PdBi2 contact to single-layer MoSe2 by ML-r2SCAN+rVV10 -> unrelaxed W_sep 0.36 J/m^2
W (111) contact to single-layer MoSe2 by ML-r2SCAN+rVV10 -> unrelaxed W_sep 1.73 J/m^2
Au (110) contact to single-layer PtTe2 by ML-r2SCAN+rVV10 -> unrelaxed W_sep 1.11 J/m^2
monolayer arsenene on Cr(110) by ML-r2SCAN+rVV10 -> unrelaxed W_sep 2.08 J/m^2
NiSi2 (111) contact to single-layer ZrS2 by ML-r2SCAN+rVV10 -> unrelaxed W_sep 0.72 J/m^2
Os (0001) contact to single-layer WSSe (S side down) by ML-r2SCAN+rVV10 -> unrelaxed W_sep 1.36 J/m^2
HfSiS contact to single-layer GaSe by ML-r2SCAN+rVV10 -> unrelaxed W_sep 0.27 J/m^2
Ti3C2Cl2 contact to single-layer MoSi2N4 by ML-r2SCAN+rVV10 -> unrelaxed W_sep 0.29 J/m^2
TaC (100) contact to single-layer BiOI by ML-r2SCAN+rVV10 -> unrelaxed W_sep 0.48 J/m^2
monolayer h-BN on Pd(110) by ML-r2SCAN+rVV10 -> unrelaxed W_sep 0.74 J/m^2
monolayer MoSi2N4 on TiC(100) by ML-r2SCAN+rVV10 -> unrelaxed W_sep 0.39 J/m^2
monolayer SnS on NbSe2 by ML-r2SCAN+rVV10 -> unrelaxed W_sep 0.40 J/m^2